Compound	Theory	Interface energy E_int [J/m²]
ZrNi2Ga in contact with Cd2SeTe(110)	ML-DFT-r2SCAN	0.22
NbGe2 in contact with CdTe(110)	ML-DFT-r2SCAN	1.24
WIr in contact with CdS(0001)	ML-DFT-r2SCAN	1.31
ZrGe2 in contact with AlSb(001)	ML-DFT-r2SCAN	0.59
RhO2 in contact with CdTe(110)	ML-DFT-r2SCAN	-0.41
Ni2B in contact with InP(110)	ML-DFT-r2SCAN	1.07
PdTe in contact with Ga2AsSb(110)	ML-DFT-r2SCAN	0.36
Mo3Os in contact with SiGe(001)	ML-DFT-r2SCAN	0.93
Pd in contact with diamond(110)	ML-DFT-r2SCAN	3.78
NbRh in contact with InAlAs2(110)	ML-DFT-r2SCAN	0.56
RhSb in contact with O-terminated diamond(111)	ML-DFT-r2SCAN	-1.47
NbGe2 in contact with β-Ga2O3(001)	ML-DFT-r2SCAN	1.46
Cr in contact with ZnS(001)	ML-DFT-r2SCAN	1.71
RhPb2 in contact with Ga2AsSb(001)	ML-DFT-r2SCAN	0.45
TaN in contact with AlP(110)	ML-DFT-r2SCAN	-0.49
Mg2Au on H-terminated diamond(001)	ML-DFT-r2SCAN	1.09